Surrogate-model predictions

crystal & space group & system & theory & remark & result \\
\hline
zinc-blende BN & - & Fe_B substitutional defect next to one K atom in place of a host B atom & ML-HSE06 & shallow levels aren't counted & transition level above valence band (-2/-3) 5.32 eV \\
diamond-cubic Ge & Fd-3m & K atom at an interstitial site beside a Sb_Ge substitution & surrogate HSE06 & - & neutral binding energy -0.07 eV \\
monoclinic ZrO2 & - & V_Zr defect immediately neighbouring an empty Zr lattice site & ML-estimated HSE06 & - & complex binding energy for total charge -6 -0.1 eV \\
wurtzite GaN & - & Te atom occupying a N site beside a Cd_Ga substitution & ML-predicted HSE06 & - & binding energy with the Fermi level at mid-gap 0.66 eV \\
silicon & - & nearest-neighbour configuration of the Si interstitial and interstitial Cr & ML-predicted HSE06 & - & binding energy, neutral complex from neutral partners 2.28 eV \\
wurtzite AlN & P63mc & As on N's site next to Se on N's site & estimated HSE06 & shallow levels aren't counted & transition level above valence band (+3/+2) 0.35 eV \\
hexagonal La2O3 & - & S on the O site paired with a K interstitial & surrogate HSE06 & - & defect-pair binding energy for S_O(+4) + K_i(+1) → S_O–K_i(+5) -0.25 eV \\
C & Fd-3m & single Cr interstitial paired with S on the C sublattice at nearest-neighbour distance & ML-HSE06 & - & complex binding energy, S_C(+2) + Cr_i(+1) → S_C–Cr_i(+3) -1.59 eV \\
Si2N2O & Cmc21 & nearest-neighbor pair of N in place of one O atom and I on the N site & ML-HSE06 & - & stabilization energy of the pair in I_N(+2) + N_O(-1) → I_N–N_O(+1) 1.65 eV \\
bixbyite Y2O3 & - & Ga_Y-Cu_i complex & estimated HSE06 & shallow levels aren't counted & transition level above valence band (-1/-2) 5.41 eV \\
HfO2 & Pca21 & substitutional Mo on the Hf site in the first coordination shell of the Y-on-Hf substitution & ML-HSE06 & - & energy lowering upon pairing, Mo_Hf(0) + Y_Hf(-1) → Mo_Hf–Y_Hf(-1) 0.04 eV \\
4H-SiC & - & P occupying one Si site paired with the C monovacancy at nearest-neighbour distance & ML-estimated HSE06 & shallow levels aren't counted & location of ε(+3/+2) above the valence band edge 0.67 eV \\
rock-salt MgO & - & Na_Mg-Ni_Mg pair & ML-predicted HSE06 & - & pair binding energy at total charge 0 0.56 eV \\
2H-MoS2 & P63/mmc & first-neighbour pair formed by one In atom in place of a host Mo atom and W occupying one Mo site & surrogate HSE06 & shallow levels aren't counted & position of the -1/-2 level above the VBM 0.46 eV \\
θ-Al2O3 & - & nearest-neighbour pair of S on the O sublattice and the Sb-on-Al substitution & surrogate HSE06 & - & binding energy of the complex formed via S_O(0) + Sb_Al(+2) → S_O–Sb_Al(+2) 0.51 eV \\
hafnon, HfSiO4 & - & Cl occupying one O site and Se on the O sublattice side by side & ML-HSE06 & - & binding energy of the complex formed via Cl_O(-1) + Se_O(0) → Cl_O–Se_O(-1) 0.67 eV \\
bixbyite In2O3 & Ia-3 & nearest-neighbor pair of a Ti atom occupying an In site and substitutional Mo on the In sublattice & estimated HSE06 & - & binding energy of the complex formed via Mo_In(+2) + Ti_In(+1) → Mo_In–Ti_In(+3) -0.54 eV \\
TiSi2 & - & O in interstitial configuration, C54 & ML-r2SCAN & - & migration barrier 1.02 eV \\
rutile GeO2 & P42/mnm & Ba atom occupying a Ge site next to Ta on the Ge site & ML-predicted HSE06 & - & equilibrium binding energy at the valence band's top -0.08 eV \\
rutile (TiO2) & - & Ga occupying one Ti site next to a single Te atom replacing O & surrogate HSE06 & shallow levels aren't counted & E(+1/-1) − E_VBM 1.52 eV \\
alpha-quartz SiO2 & - & Ca_Si-Nb_Si complex & estimated HSE06 & - & pair binding energy (Ca_Si(-1) + Nb_Si(+1) → Ca_Si–Nb_Si(0)) 1.75 eV \\
ZnO & P63mc & interstitial Ti diffusion, wurtzite, charge +2 & ML-r2SCAN & - & energy barrier for diffusion (excluding formation) 1.13 eV \\
BAs & F-43m & vacancy-mediated La_B (V_B partner) in the -1 charge state, zinc-blende & estimated r2SCAN & - & long-range migration barrier 3.85 eV \\
zinc-blende CdTe & - & nearest-neighbor pair of interstitial Fe and I replacing a Te atom & estimated HSE06 & - & complex binding energy with E_F at mid-gap -0.06 eV \\